Machine-learning estimates, not calculations

ML-estimated r2SCAN run on SnO, Fe atom at an interstitial site carrying total charge 0, tetragonal finished: long-range migration barrier = 0.71 eV
ML-HSE06 run on c-Si, N interstitial directly beside a single Pt atom replacing Si (remark: shallow levels aren't counted) finished: ε(0/-1) measured down from the conduction band edge = 0.45 eV
estimated HSE06 run on wurtzite ZnO, In occupying one Zn site and an extra N atom between lattice sites on neighbouring sites finished: binding energy (positive if they attract) (In_Zn(+1) + N_i(-1) → In_Zn–N_i(0)) = 0.79 eV
surrogate HSE06 run on zinc-blende GaAs, Mg on the Ga site beside Ca at a Ga site (remark: shallow levels aren't counted) finished: thermodynamic charge transition level (-1/-2) from the valence band = 0.32 eV